Output of a DFT surrogate for materials that may not exist (not calculations):

## In-Sr-Ag compound In2SrAg9 [No. 166]
ML-r2SCAN meta-GGA results
unscreened plasma energy of free electrons: 5.16 eV

## Gd3InCCl3 [No. 11]
ML-r2SCAN meta-GGA results
unscreened plasma energy of free electrons: 1.84 eV

## Hf8Sc3AlFeN7 [No. 160]
ML-r2SCAN meta-GGA results
unscreened plasma energy of free electrons: 2.47 eV

## Ni-Ir compound Ni2Ir [No. 139]
ML-r2SCAN meta-GGA results
unscreened plasma energy of free electrons: 6.58 eV

## Pd3PtSi3 (palladium platinum silicide) [No. 148]
ML-r2SCAN meta-GGA results
unscreened plasma energy of free electrons: 3.64 eV

## La-Ru-In compound La2Ru2In [No. 64]
ML-r2SCAN meta-GGA results
unscreened plasma energy of free electrons: 2.84 eV

## Au14ZnIn [P4/mmm]
ML-r2SCAN meta-GGA results
unscreened plasma energy of free electrons: 7.71 eV

## Ti-Cu-In compound Ti3Cu4In [No. 123]
ML-r2SCAN meta-GGA results
unscreened plasma energy of free electrons: 3.49 eV

## Ac6S5Se [No. 12]
ML-r²SCAN+rVV10 results
unscreened plasma energy of free electrons: 4.77 eV

## Ca-Pt-Sn-Pd compound Ca2Pt3Sn4Pd [No. 115]
ML-r2SCAN meta-GGA results
unscreened plasma energy of free electrons: 4.79 eV

## VFeIr2 [P4/mmm]
ML-r2SCAN meta-GGA results
unscreened plasma energy of free electrons: 5.30 eV

## La-Pt-Zn compound La8PtZn2 [No. 12]
ML-r2SCAN meta-GGA results
unscreened plasma energy of free electrons: 2.45 eV

## Sn6BiNi2P3 (tin bismuth nickel phosphide) [No. 12]
ML-r2SCAN meta-GGA results
unscreened plasma energy of free electrons: 3.58 eV

## Ca-Pt-Ag compound Ca5PtAg2 [No. 55]
ML-r2SCAN meta-GGA results
unscreened plasma energy of free electrons: 3.11 eV

## Ba-Pd-Zn compound BaPdZn3 [No. 129]
ML-r2SCAN meta-GGA results
unscreened plasma energy of free electrons: 3.96 eV

## Pd3SiSb2 [No. 11]
ML-r2SCAN meta-GGA results
unscreened plasma energy of free electrons: 4.46 eV

## Sr-Ir-Co-In compound Sr2IrCoIn4 [No. 38]
ML-r2SCAN meta-GGA results
unscreened plasma energy of free electrons: 3.15 eV

## Y8CP3S4 [No. 194]
ML-r2SCAN meta-GGA results
unscreened plasma energy of free electrons: 3.53 eV

## NdCo3O2 (neodymium cobalt oxide) [No. 191]
ML-r2SCAN meta-GGA results
unscreened plasma energy of free electrons: 1.97 eV

## Y2MnFe9 [P4/mmm]
ML-r2SCAN meta-GGA results
unscreened plasma energy of free electrons: 3.20 eV

## Ca-Al-Zn compound Ca4Al3Zn [No. 25]
ML-r2SCAN meta-GGA results
unscreened plasma energy of free electrons: 3.71 eV

## Cu-Au compound Cu8Au3 [No. 12]
ML-r2SCAN meta-GGA results
unscreened plasma energy of free electrons: 7.86 eV

## In2Ge2O6F [Fd-3m]
ML-r²SCAN+rVV10 results
unscreened plasma energy of free electrons: 2.50 eV

## ordered ScZrSb0.5As0.5 [No. 107]
ML-r2SCAN meta-GGA results
unscreened plasma energy of free electrons: 3.38 eV

## Zr-Cu-Cd compound ZrCu4Cd [No. 220]
ML-r2SCAN meta-GGA results
unscreened plasma energy of free electrons: 2.28 eV

## MnCrS4 (manganese chromium sulfide) [No. 12]
ML-r²SCAN+rVV10 results
unscreened plasma energy of free electrons: 2.51 eV

## Y-Ru-Sn compound Y5Ru2Sn [No. 140]
ML-r2SCAN meta-GGA results
unscreened plasma energy of free electrons: 2.34 eV

## Eu-Pd-Ga compound EuPd5Ga2 [No. 139]
ML-r2SCAN meta-GGA results
unscreened plasma energy of free electrons: 3.64 eV

## ZrAl3V9Ge3 (zirconium aluminum vanadium germanide) [No. 216]
ML-r2SCAN meta-GGA results
unscreened plasma energy of free electrons: 1.72 eV

## V6AlTa [Pm-3]
ML-r2SCAN meta-GGA results
unscreened plasma energy of free electrons: 2.75 eV

## Hf2Ti9In5Co10Ni2 [No. 139]
ML-r2SCAN meta-GGA results
unscreened plasma energy of free electrons: 2.39 eV

## Ag2ZrPdCu2Co3 [No. 38]
ML-r2SCAN meta-GGA results
unscreened plasma energy of free electrons: 3.36 eV